formula, symmetry, functional, d ln M/d ln V
trigonal Sr3NiRu2O9, P-3m1, ML-r2SCAN+U, 0.2
monoclinic V2La, C2/m, ML-r2SCAN meta-GGA, 4.2
triclinic Pd2CrO6, P-1, ML-r2SCAN+rVV10, 0.1
magnesium manganese orthosilicate olivine, -, ML-r2SCAN+U, 0.0
monoclinic MnPdS4, C2/m, ML-r2SCAN+rVV10, 0.3
triclinic Ca2CoPtO6, P-1, ML-r2SCAN+U, 0.2
monoclinic Cr9Fe, C2/m, ML-r2SCAN meta-GGA, 1.8
YCu4Al8, I4/mmm, ML-r2SCAN meta-GGA, 1.3